Properties predicted by machine learning (not calculations):

When La2Al3Ga [Imm2, #44] is calculated with ML-r2SCAN meta-GGA, the mean interband ε2 from 800 to 2500 nm is 19.

When Ga3Cu3Pb3S10 [Cmcm, #63] is calculated with ML-r2SCAN+rVV10, the cohesive energy is 3.8 eV/atom.

We ran ML-r2SCAN meta-GGA on Y2Pt9Ge3 [C2/c, #15] and found that its states at Fermi level with spin-orbit coupling is 0.34 per eV per atom.

We ran ML-r2SCAN shifted to the HSE06 gap on vanadium oxytrifluoride [P41, #76] and found that its direct absorption at 589 nm is 0 per μm.

We ran ML-r2SCAN meta-GGA on LaSbF8 [P21/m, #11] and found that its Poisson ratio is 0.30.

When Ag2CdSnS4 [I-42m, #121] is calculated with ML-r2SCAN meta-GGA, the hole mass (in the ab plane) is 0.9 m_e.

When Pd8ZnIn2 [Fmm2, #42] is calculated with ML-r2SCAN meta-GGA, the density is 11 g/cm³.

When HfZrIn2Ga2 [P-3m1, #164] is calculated with ML-r2SCAN meta-GGA, the absorption of a small sphere in water (700 to 1350 nm) is 4.7 μm²/μm³.